Surrogate-model predictions

At the surrogate r2SCAN+rVV10 level, an AgAlTe2(101) [I-42d]/AlSb(110) [F-43m] junction shows a work of separation (WoS) of 0.64 J/m². According to surrogate r2SCAN+rVV10, an As(0001) [R-3m]/RbCaF3(100) [Pm-3m] junction (remark: this method failed a lab check: work of separation) has a work of separation (WoS) of 0.27 J/m². According to surrogate r2SCAN+rVV10, Ca(001) on Mo2C(111) (ζ-Fe2N structure) (remark: this method has passed no lab check, and failed one on pairs that react) has an interfacial cleavage energy of 2.25 J/m². At the surrogate r2SCAN+rVV10 level, R-3m LiCoO2(10-14) on I41/a BaMoO4(001) shows a work of separation (WoS) of 0.83 J/m².